Rough figures, taken from calculations and perturbed at random.

This section concerns Al_{Ga}-V_{Ga} in β-Ga2O3 (C2/m) (remark: Al_Ga–v_Ga can rearrange into a lower defect; v_Ga can rearrange into a lower defect), whose E_bind (positive = bound) for Al_{Ga}[0] + V_{Ga}[0] → (Al_{Ga}-V_{Ga})[0] in approximate r2SCAN meta-GGA is about 0.2 eV.
Note that the approximate HSE06 hybrid DFT E_bind (positive = bound) for B_{Si}[+] + Sn_{Si}[0] → (B_{Si}-Sn_{Si})[+] for B_{Si}-Sn_{Si} in alpha-quartz SiO2 (P3_221) (remark: the host may rearrange around B_Si–Sn_Si(+1)) is about 0.1 eV.
Checked the approximate r2SCAN meta-GGA E_bind (positive = bound) for C_{Si}[0] + N_{O}[+] → (C_{Si}-N_{O})[+] for C_{Si}-N_{O} in alpha-quartz SiO2 (P3_221) (remark: the host may rearrange around C_Si–N_O(+1)) and got about 1.53 eV.
With the approximate r2SCAN meta-GGA functional, the E_bind (positive = bound) for Mg_{Zn}[0] + S_{O}[0] → (Mg_{Zn}-S_{O})[0] for Mg_{Zn}-S_{O} in wurtzite ZnO works out to about -0.1 eV.
The approximate HSE06 hybrid DFT prediction for the E_bind (positive = bound) for Li_{Zn}[-] + F_{i}[0] → (Li_{Zn}-F_{i})[-] of Li on Zn's site next to interstitial F in InGaZnO4 (P2/m, an ordered alloy) (remark: Li_Zn–F_i can rearrange into a lower defect; F_i can rearrange into a lower defect) is 0.32 eV.
The E_bind (positive = bound) for N_{O}[3+] + Ti_{Hf}[0] → (N_{O}-Ti_{Hf})[3+] for N on O's site next to Ti on Hf's site in HfZrO4 (Pc, an ordered alloy), according to approximate PBE0, is about 1.4 eV.
The approximate HSE06 hybrid DFT number for the E_bind (positive = bound) for p-type limit, EF = Ev of Ga_{Si}-V_{C} in 4H-SiC is 1.5 eV.
Note on La_{Hf}-La_{Zr} in ordered Hf0.5Zr0.5O2 (Pc, long-range-ordered alloy): E_bind (positive = bound) for La_{Hf}[0] + La_{Zr}[0] → (La_{Hf}-La_{Zr})[0] with approximate PBE0 is 0.44 eV.
The approximate PBE0 number for the E_bind (positive = bound) for S_{O}[0] + Ga_{i}[+] → (S_{O}-Ga_{i})[+] of S_{O}-Ga_{i} in beta-Ga2O3 (C2/m) is about 0.31 eV.
Checked the approximate PBE0 E_bind (positive = bound) for O_{N}[-] + O_{i}[2-] → (O_{N}-O_{i})[3-] for O_{N}-O_{i} in β-Si3N4 (remark: the host may rearrange around O_N(-1); the host may rearrange around O_i(-2)) and got about -0.3 eV.
Q: What is the approximate HSE06 hybrid DFT E_bind (positive = bound) for B_{C}[-] + P_{Si}[+] → (B_{C}-P_{Si})[0] for B_{C}-P_{Si} in 4H-SiC? A: about 1.3 eV.
For B_{Mg}-Na_{Mg} in rocksalt MgO, approximate HSE06 hybrid DFT gives the E_bind (positive = bound) for B_{Mg}[0] + Na_{Mg}[-] → (B_{Mg}-Na_{Mg})[-] as about 0.2 eV.
For Te_{Si}-Te_{Si} in diamond cubic Si (Fd-3m), we find the approximate HSE06 hybrid DFT E_bind (positive = bound) for Te_{Si}[0] + Te_{Si}[0] → (Te_{Si}-Te_{Si})[0] to be about 1.01 eV.
With the approximate HSE06 hybrid DFT functional, the E_bind (positive = bound) for n-type limit, EF = Ec for Ga_{As}-V_{As} in zincblende GaAs (F-43m) (remark: Ga_As–v_As(-3) can rearrange into a lower defect; Ga_As–v_As can rearrange into a lower defect; v_As can rearrange into a lower defect) works out to 0.34 eV.
In the approximate PBE0 description of C on N's site next to Mg on Si's site in beta-Si3N4 (P63/m) (remark: C_N–Mg_Si can rearrange into a lower defect), the E_bind (positive = bound) for C_{N}[+] + Mg_{Si}[-] → (C_{N}-Mg_{Si})[0] is about 1.30 eV.
